Properties predicted by machine learning for known or invented materials (not simulated directly).

TaV₅Mo₆ (space group Immm, No. 71), (112) surface plane
functional: an ML model of the study of adsorption in HSE06+D4 (starting from r2SCAN's structures)
HSE06+D4 adsorption energy of oxygen: -2.44 eV

CaAgSn₂S₄ (space group P2/m, No. 10), (001) surface plane
functional: an ML model of the study of adsorption in HSE06 (starting from r2SCAN's structures)
E_ads of OH (HSE06): 0.65 eV

RbLuO₂(10-14) deposited on SrGeTeO₆(0001)
functional: ML-r2SCAN+rVV10 with HSE06 band edges
valence-band edge of RbLuO₂ above that of SrGeTeO₆: 2.05 eV

Sr(111) in contact with ZrSi(210)
functional: ML-r2SCAN+rVV10
remark: this method failed a lab check
work of separation (WoS): 1.53 J m⁻²

a-(In₂O₃)₀.₇₂(Ta₂O₅)₀.₁₆(Ga₂O₃)₀.₁₂
functional: ML-r2SCAN+rVV10
remark: a learned potential made the glass
per-atom formation energy: -2.07 eV per atom

AlN(10-10) on a Li₂CN₂(213) substrate
functional: ML-r2SCAN+rVV10
remark: this method failed a lab check
work of interfacial separation: 1.34 J m⁻²

Ag2S (space group Cmcm)
functional: ML-r2SCAN+rVV10
static ε_r: 12.7

La₈Ga₂Sb (space group C2/m, No. 12), (131) surface plane
functional: an ML model of the study of adsorption in HSE06+D4 (starting from r2SCAN's structures)
HSE06+D4 adsorption energy of sulfur: -3.88 eV

YBiS3 (space group C2/c)
functional: ML-DFT (r2SCAN)
electron effective mass m*: 0.69 m₀

SrMgO₂ (space group Pnma, No. 62), (102) surface plane
functional: ML-DFT (r2SCAN)
E_vac − E_VBM: 3.83 eV

La₂O₂S(0001) with a BiTi₈O₇(010) overlayer, coincidence cell 2
functional: ML-r2SCAN+rVV10 with HSE06 band edges
remark: this method failed a lab check
barrier height Φ_Bn: 0.71 eV

Ti₂GeO₃ (space group P1, No. 1)
functional: ML-r2SCAN+rVV10
rigidity modulus: 62 GPa

SrTa₆O₁₆ (space group Ima2, No. 46)
functional: ML-DFT (r2SCAN)
remark: without LO-TO splitting
highest optical phonon frequency at Γ: 951 cm⁻¹

Pt₃Sn(111)/ML GeS contact
functional: ML-r2SCAN+rVV10
work per unit area to rigidly separate the interface: 1.75 J m⁻²

AuAl₁₅Bi₈Ge₈ (space group C2, No. 5)
functional: ML-r2SCAN+rVV10
rigidity modulus: 27.4 GPa

Li₂SnV(PO₄)₂(OH)₂ (space group P-1, No. 2)
functional: ML-r2SCAN+U
electron effective mass m*: 1.36 m₀